Machine-learning estimates, not calculations

Pm-3m FeCo(110) on P63/mmc InGaO3(0001) | estimated r2SCAN+rVV10 (remark: this method failed a lab check: work of separation) | work of separation: 2.19 J/m²
P63/mmc Hf2S(10-10) on P21212 As2SO6(001) | estimated r2SCAN+rVV10 (remark: this method failed a lab check: work of separation) | work of separation: 1.1 J/m²
Zr (0001) on NiGe (210) (MnP structure) | estimated r2SCAN+rVV10 (remark: this method has passed no lab check, and failed one on pairs that react) | work of separation: 3.43 J/m²
Cr3Si (110) [Pm-3n] deposited on TaB2 (10-12) [P6/mmm] | estimated r2SCAN+rVV10 | work of separation: 5.38 J/m²